MgZn6P4 in F-43m by ML-DFT-r2SCAN => resistivity ρ at 300 K 69 μΩ cm
AlMn3 in P63/mmc by ML-DFT-r2SCAN => resistivity ρ at 300 K 62 μΩ cm